Within ML-HSE06, CaHoV<sub>2</sub>O<sub>6</sub> (Pc, monoclinic) is found to have an ε<sub>∞</sub> of 5.89.
NaSrAs (P-62m, hexagonal) was studied in ML-r2SCAN and r2SCAN+rVV10, where its ε<sub>∞</sub> equals 7.36.
Within ML-r²SCAN, CuCa<sub>2</sub>GaTe<sub>4</sub> (P2<sub>1</sub>/c, monoclinic) is found to have an optical dielectric constant calculated with r2SCAN of 8.0.
Sr<sub>5</sub>Ta<sub>4</sub>O<sub>15</sub> (P-3m1, trigonal) was studied in ML-r2SCANh, where its ε<sub>∞</sub> equals 4.06.
Na<sub>2</sub>Li<sub>3</sub>FeO<sub>4</sub> (Pnnm, orthorhombic) was studied in ML-HSE06, where its ε<sub>∞</sub> equals 2.98.
WOS (P-3m1, trigonal) was studied in ML-r2SCAN and r2SCAN+rVV10, where its ε<sub>∞</sub> equals 8.7.
Cu<sub>2</sub>ZnO<sub>3</sub> (Pmmn, orthorhombic) was studied in ML-HSE06, where its ε<sub>∞</sub> equals 5.07.
Within ML-r²SCAN, HfV<sub>4</sub>O<sub>12</sub> (R-3m, rhombohedral) is found to have an ε<sub>∞</sub> of 4.08.
In<sub>2</sub>TeS<sub>4</sub> (Pmma, orthorhombic) was studied in ML-r²SCAN, where its optical dielectric constant calculated with r2SCAN equals 7.35.
CuAsO<sub>4</sub> (I-4, tetragonal) was studied in ML-PBE0, where its ε<sub>∞</sub> equals 4.57.
Within ML-HSE06, on the structure from r2SCANh, HfNbN<sub>4</sub> (C2/m, monoclinic) is found to have an ε<sub>∞</sub> (HSE06) of 8.3.
Within ML-r²SCAN, Ba<sub>7</sub>Pd(BO<sub>3</sub>)<sub>6</sub> (R-3, rhombohedral) is found to have an ε<sub>∞</sub> of 3.70.
HfOS (P213) was studied in ML-HSE06, on the structure from r2SCAN+rVV10, where its ε<sub>∞</sub> (HSE06) equals 6.13.
Within ML-r²SCAN, Sr<sub>3</sub>Lu<sub>2</sub>Sc<sub>4</sub>O<sub>12</sub> (C2, monoclinic) is found to have an ε<sub>∞</sub> of 3.94.
Sm<sub>3</sub>(BO<sub>3</sub>)S<sub>3</sub> (P-1, triclinic) was studied in ML-HSE06, where its ε<sub>∞</sub> equals 5.18.
KYSe<sub>2</sub> (I-43m, cubic) was studied in ML-HSE06, where its ε<sub>∞</sub> equals 4.97.
InCrCl<sub>2</sub>F (P4/mmm, tetragonal) was studied in ML-HSE06, where its ε<sub>∞</sub> equals 4.30.
Within ML-r2SCAN+U and PBEsol+U, Mg<sub>2</sub>Te<sub>3</sub>O<sub>8</sub> (C2/c, monoclinic) is found to have an ε<sub>∞</sub> of 4.00.
Li2ZnGeS4 (Pc) was studied in ML-HSE06, where its ε<sub>∞</sub> equals 4.41.
CoTi<sub>4</sub>(PO<sub>4</sub>)<sub>6</sub> (P-1, triclinic) was studied in ML-r2SCAN+U and HSE06, where its ε<sub>∞</sub> equals 3.36.
Within ML-r2SCAN+U and HSE06, NiPd2O5 (C2/c) is found to have an ε<sub>∞</sub> of 9.5.
Within ML-r²SCAN, Ca<sub>3</sub>InRhO<sub>6</sub> (R-3c, rhombohedral) is found to have an ε<sub>∞</sub> of 4.52.
Within ML-r²SCAN, KAgZnO2 (C2/c) is found to have an ε<sub>∞</sub> of 4.07.
Within ML-r2SCAN0, CaBi(PO<sub>4</sub>)Cl<sub>2</sub> (Cc, monoclinic) is found to have an ε<sub>∞</sub> of 3.10.